Compound, Symmetry, Case, Theory, Remark, Result
Tl2ScF5, C2/c, fluorine vacancy (VF), ML-DD-RSH-CAM, further charges may be stable, E(1+/0) - E_VBM 4.8 eV
CuZn2Te4, Fd-3m, -, ML-r2SCAN+rVV10, -, predicted E_g 0.0 eV
BiMoTe3, P6_3mc, -, ML-r2SCAN+rVV10, -, predicted E_g 0.8 eV
Ag2ZnSnTe4, I-4, silver vacancy (VAg), ML-DD-RSH-CAM, further charges may be stable, E(0/1-) - E_VBM 0.0 eV
weberite-type Sm3TaO7, Cmcm, "(101) surface, from the bulk band edges", ML-r2SCAN meta-GGA, 4f levels left out, ionization energy 6.4 eV
Zn3TeS2, Cc, Ge on Zn's site, ML-DD-RSH-CAM, further charges may be stable, E(0/1-) - E_VBM 2.6 eV
NaAlSe2, C2/c, -, ML-r2SCAN meta-GGA, -, shear modulus 15 GPa
HfMn3, P3m1, (0001) surface, ML-r2SCAN meta-GGA, -, surface energy per unit area 2.2 J/m2
In2MgO4, Cmce, -, ML-HSE06 hybrid DFT, -, high-frequency dielectric constant ε_∞ 3.8
MgS0.125Se0.8125Te0.0625/AlAs0.875Sb0.125 on In0.25Ga0.75As(001), -, -, ML-HSE06 + spin-orbit coupling, this method failed a lab check, VBO (first layer − the second layer) -1.4 eV
P6_3/mmc InGaO3 (0001) with a R-3m NaYS2 (0001) overlayer, -, -, ML-r2SCAN+rVV10 with HSE06 band edges, -, VBO (film − the substrate) 3.2 eV
Cu2GeO4, I4_1/a, fluorine substituting for oxygen (FO), ML-HSE06 hybrid DFT, further charges may be stable, E(1+/0) - E_VBM 2.2 eV
ordered SrMg0.5Zn0.5Sb, P-6m2, -, ML-r2SCAN meta-GGA, -, E_form -0.9 eV atom⁻¹
RuZn3 in contact with diamond (100), -, -, ML-r2SCAN meta-GGA, -, specific interface energy γ_i 4.1 J/m2
Mg0.3125Cd0.0625Zn0.625O/In0.0625Al0.9375N on AlN(0001), -, -, ML-HSE06 + spin-orbit coupling, this method failed a lab check, CBO (second layer − the first layer) 1.2 eV
HfCo4Ag, F-43m, -, ML-r2SCAN meta-GGA, -, E_form -0.1 eV atom⁻¹
Zr6AsCl15, Im-3m, (211) surface, ML-r2SCAN meta-GGA, -, ionization energy 4.9 eV
Sr5ZnGa6S15, Ama2, -, ML-r2SCAN meta-GGA, -, E_form -1.5 eV atom⁻¹
P-62m TaN (10-10)/P6_3mc BeO (0001)A contact, -, -, ML-r2SCAN+rVV10 with HSE06 band edges, this method failed a lab check, Schottky barrier Φ_n 4.7 eV
BaSi on amorphous HfSiO4, -, -, ML-r2SCAN meta-GGA, a learned potential made the glass; this method failed a lab check, EWF 3.6 eV
Mo, Im-3m, dilute Ba solute, ML-r2SCAN meta-GGA, -, solution energy referenced to the solute's elemental chemical potential 6.2 eV
CuRh2Se4, C2/m, -, ML-r2SCAN meta-GGA, -, bulk modulus B_0 84 GPa
SrSnO3/Ba0.5Sr0.5HfO3 on Ba0.5Pb0.5Hf0.25Ti0.75O3(001), -, -, an ML model of a dielectric-dependent hybrid + spin-orbit coupling, this method failed a lab check, VBO (first layer − the second layer) -0.3 eV
Na3MoN3, Pc, (110) surface, ML-r2SCAN meta-GGA, -, ionization energy 2.9 eV